Q: What does ML-r2SCAN+rVV10 with HSE06 band edges give for a Fm-3m Ac (110)/P4_32_12 SiO2 (001) Schottky contact (remark: this method failed a lab check)?
A: The n-SBH is 2.08 eV.

Q: What does ML-r2SCAN+rVV10 with HSE06 band edges give for a P6_3/mmc Hf (0001)/P-1 In4Sn3O12 (001) Schottky contact (remark: this method failed a lab check)?
A: The n-SBH is -0.71 eV.

Q: What does ML-r2SCAN+rVV10 with HSE06 band edges give for Pm-3m ZrIr3(111) on I41/amd TiO2(101) (remark: this method failed a lab check)?
A: The n-SBH is 0.23 eV.

Q: What does ML-r2SCAN+rVV10 with HSE06 band edges give for Pm-3m FeNi3(100) on Fm-3m Rb2Se(111) (remark: this method failed a lab check)?
A: The n-SBH is 0.19 eV.

Q: What does ML-r2SCAN+rVV10 with HSE06 band edges give for a Fd-3m LiGa (111)/Pnma Sb2Se3 (100) Schottky contact (remark: this method failed a lab check)?
A: The n-SBH is 0.22 eV.

Q: What does ML-r2SCAN+rVV10 with HSE06 band edges give for P42/mnm TaO2(100) on P21/c Ba2Bi2O5(100) (remark: this method failed a lab check)?
A: The n-SBH is 0.21 eV.

Q: What does ML-r2SCAN+rVV10 with HSE06 band edges give for a Fm-3m Pt (100)/Fd-3m CoAl2O4 (100) Schottky contact, coincidence cell 2 (remark: this method failed a lab check)?
A: The n-SBH is 3.01 eV.

Task: estimate the ML-r2SCAN+rVV10 with HSE06 band edges result for Pmmn Cu3Al(100) on Pnma Sn2S3(001) (remark: this method failed a lab check).
Answer: n-SBH 0.50 eV

Q: What does ML-r2SCAN+rVV10 with HSE06 band edges give for an I4/mcm Ta2Si (112)/Pm-3m Ca3PN (100) Schottky contact, coincidence cell 3 (remark: this method failed a lab check)?
A: The n-SBH is 0.83 eV.

Task: estimate the ML-r2SCAN+rVV10 with HSE06 band edges result for a Pm-3m CoAl (110)/I4_1/amd TbPO4 (100) Schottky contact (remark: this method failed a lab check; 4f levels left out).
Answer: n-SBH 3.31 eV

Q: What does ML-r2SCAN+rVV10 with HSE06 band edges give for a P4_2/mnm TaO2 (100)/Pnma SrCaSn (001) Schottky contact (remark: this method failed a lab check)?
A: The n-SBH is 0.62 eV.

Task: estimate the ML-r2SCAN+rVV10 with HSE06 band edges result for a P6_3/mmc Hf (10-10)/Fd-3m La2Sn2O7 (100) Schottky contact (remark: this method failed a lab check).
Answer: n-SBH 0.09 eV